Rough figures, taken from calculations and perturbed at random

At the approximate HSE06 level, Al on Hf's site next to Y on Hf's site in monoclinic HfO2 (remark: the host may rearrange around Al_Hf–Y_Hf(0)) shows a neutral binding energy of 1.82 eV.
At the approximate HSE06 level, the first-neighbour pair formed by F substituting for O and the F_O substitutional defect in α-quartz SiO2 shows a (+2/0) level measured from the valence band maximum of 3.82 eV.